ML-r²SCAN+U predicts that TlBa2CoO5 (C2/c) has an energy of formation of -2.0 eV/atom. ML-r²SCAN predicts that C14H17NO3S (P21) (remark: without LO-TO splitting) has a top optical phonon of 3200 cm-1. ML-HSE06 predicts that a substitutional aluminum impurity at the germanium site (Al_Ge) in BaAg2GeSe4 (I222) (remark: further charges may be stable) has a transition level above valence band (0/-1) of 0.0 eV. ML-r²SCAN with HSE06 band edges gives the GaAs(001)–ScPt interface (remark: this method failed a lab check) an electron barrier of 0.4 eV. an ML model of a dielectric-dependent hybrid with spin–orbit coupling gives the β-La0.25Sc0.5Ga1.25O3/β-Al1.25In0.5Ga0.25O3 heterojunction on β-Ga2O3(−201) (remark: this method failed a lab check) an electron barrier from the first layer into the second of -0.1 eV. ML-r²SCAN gives amorphous (ZrO2)0.392(La2O3)0.157(PbO)0.301(Nb2O5)0.15 (remark: a learned potential made the glass) a static dielectric constant of 24. ML-r²SCAN+rVV10 with HSE06 band edges gives Fm-3m Au(100) on a Cmcm CaPtO3(011) substrate (remark: this method failed a lab check) an electron barrier of 1.8 eV. ML-r²SCAN+rVV10 with HSE06 band edges predicts that Im-3m Fe(100) on I4/mmm Ba2ZrS4(001) (remark: this method failed a lab check) has an electron barrier of -0.8 eV.